Neural-network predictions for possibly hypothetical materials (not calculations)

We ran ML-r2SCAN+rVV10 on trigonal Ge2Sb2Te5(0001)/rhombohedral BiI3(0001) and found that its minimum distance across the interface d_min is 3.85 Å.